Surrogate-model predictions for real and hypothetical materials (not calculations).

When Cd2IrZn (F-43m) is calculated with ML-r2SCAN meta-GGA, the mean interband ε″ (800–2500 nm) is 21.